Machine-learning estimates, not calculations

ferroelectric orthorhombic HfO2, N_{O}-Sc_{Hf} associate
functional: estimated HSE06
pair binding energy (N_{O}^0 + Sc_{Hf}^- ⇌ (N_{O}–Sc_{Hf})^-, energy released on pairing): -0.05 eV

sapphire (Al2O3), Ge_{Al}-Re_{Al} associate
functional: ML-predicted HSE06
pair binding energy (Fermi level at the conduction band minimum, energy released on pairing): -0.34 eV